Within ML-r2SCAN meta-GGA, the (10-11) surface of InZnAsTe (R3m) is found to have an E_vac − E_VBM of 5.27 eV.
The (10-2) surface of SnSbS2Cl (P2_1/m) was studied in ML-r2SCAN+rVV10, where its E_vac − E_VBM equals 5.63 eV.
Within ML-r2SCAN+rVV10, the (100) surface of Hg2BaTeSe2 (Cmc21) is found to have an E_vac − E_VBM of 5.31 eV.
Within ML-r2SCAN+rVV10, the (110) surface of Nb3ScBi6O18 (P1) is found to have an E_vac − E_VBM of 5.83 eV.
The (001) surface of La2CdSe4 (Pnma) was studied in ML-r2SCAN meta-GGA, where its E_vac − E_VBM equals 5.95 eV.
The (100) surface of CsWO2F5 (C2) was studied in ML-r2SCAN+rVV10, where its E_vac − E_VBM equals 7.34 eV.
The (110) surface of Pb2InGaTe5 (Pna21) was studied in ML-r2SCAN+rVV10, where its E_vac − E_VBM equals 5.15 eV.
The (11-1) surface of Li3UV2S6 (C2/m) was studied in ML-r2SCAN meta-GGA, where its E_vac − E_VBM equals 4.40 eV.
The (021) surface of CoV2O6F·2H2O (C2/m) was studied in ML-r2SCAN+rVV10, where its E_vac − E_VBM equals 6.64 eV.
The (12-1) surface of Ba2Sr2LiGaSb4 (P21) was studied in ML-r2SCAN+U, where its E_vac − E_VBM equals 3.58 eV.
The (100) surface of ZrRbCsO3 (P2_1/c) was studied in ML-r2SCAN meta-GGA, where its E_vac − E_VBM equals 3.50 eV.
Within ML-r2SCAN meta-GGA, the (114) surface of CuB3P2Te2 (P-4m2) is found to have an E_vac − E_VBM of 4.86 eV.
The (010) surface of Ru4Se4SO3 (Pca2_1) was studied in ML-r2SCAN meta-GGA, where its E_vac − E_VBM equals 5.15 eV.
The (02-21) surface of ZnCd3Cl8 (R-3m) was studied in ML-r2SCAN+rVV10, where its E_vac − E_VBM equals 7.69 eV.
Within ML-r2SCAN meta-GGA, the (10-2) surface of ZrCuLiSe3 (P2_1/m) is found to have an E_vac − E_VBM of 4.43 eV.
Within ML-r2SCAN meta-GGA, the (110) surface of TaBiMgO5 (C2/c) is found to have an E_vac − E_VBM of 5.95 eV.